Approximate values: calculated results with some random noise added.

Our approximate DFT (r2SCAN) estimate of the dopant segregation energy (interface minus Ge bulk) for O as an interstitial at the interface of Ge on Si0.25Ge0.75(001) (0.79×10¹⁴ per cm²) (remark: the alloy is an ordered stand-in) is -1.9 eV.
With the approximate DFT (r2SCAN) functional, the dopant segregation energy (interface minus Si bulk) for substitutional Tl on the Si site at the GaP/Si(001) interface (0.84·10¹⁴ at./cm²) works out to -0.7 eV.
Turning to an interfacial In_Ge or In_Si defect in the Si$_{0.75}$Ge$_{0.25}$/Si(110) heterostructure (0.6·10¹⁴ at./cm²) (remark: the alloy is an ordered stand-in), the approximate DFT (r2SCAN) dopant segregation energy (interface minus Si bulk) amounts to about -0.1 eV.
Within the approximate DFT (r2SCAN) approximation, the ΔE$_{seg}$ (GaN bulk → interface) for the B-on-Al or B-on-Ga substitutional defect at the interface of Al$_{0.25}$Ga$_{0.75}$N on (0001) GaN (0.71·10¹⁴ at./cm²) takes the value 0.0 eV.
The ΔE$_{seg}$ (GaN bulk → interface) for P replacing N at the interface between In$_{0.25}$Ga$_{0.75}$N and the GaN(0001) substrate (0.71·10¹⁴ at./cm²), according to approximate DFT (r2SCAN), is -0.44 eV.
For a system consisting of substitutional Zn on the Ge site at the GaAs/Ge(001) interface (0.78·10¹⁴ at./cm²), the approximate DFT (r2SCAN) dopant segregation energy (interface minus Ge bulk) is -0.79 eV.
Note that the approximate DFT (r2SCAN) dopant segregation energy (interface minus Si bulk) for an interfacial B_Ge or B_Si defect in the Si$_{0.5}$Ge$_{0.5}$/Si(110) heterostructure (1.19·10¹⁴ at./cm²) (remark: the alloy is an ordered stand-in) is about -0.3 eV.
The short answer is that the approximate hybrid DFT (HSE06) ΔE$_{seg}$ (Si$_{0.5}$Ge$_{0.5}$ bulk → interface) for the Si$_{0.5}$Ge$_{0.5}$/Si(110) interface containing Na interstitials (1.19·10¹⁴ at./cm²) (remark: the alloy is an ordered stand-in) is 0.1 eV.
For the dopant segregation energy (interface minus Ge bulk) for Bi replacing Ge or Si at the interface between Ge and the Si(111) substrate (1.95·10¹⁴ at./cm²), the approximate DFT (r2SCAN) value is -0.2 eV.
The approximate DFT (r2SCAN) value of the ΔE$_{seg}$ (GaN bulk → interface) for S replacing N at the interface between AlN and the GaN(0001) substrate (2.85·10¹⁴ at./cm²) is about 0.1 eV.
Approximate DFT (r2SCAN) predicts the dopant segregation energy (interface minus Ge bulk) for Te in place of Ge or Si at the interface of Ge on Si(110) (1.59×10¹⁴ per cm²) to be 0.1 eV.
The dopant segregation energy (interface minus Ge bulk) for the GaAs/Ge(001) interface containing O interstitials (0.78·10¹⁴ at./cm²) (remark: a nearly equal site gives another shift), according to approximate DFT (r2SCAN), is -0.09 eV.
In the approximate DFT (r2SCAN) description of B in place of Ge or Si at the interface of Si0.5Ge0.5 on Ge(001) (1.55×10¹⁴ per cm²) (remark: the alloy is an ordered stand-in), the ΔE$_{seg}$ (Si$_{0.5}$Ge$_{0.5}$ bulk → interface) is about -0.1 eV.
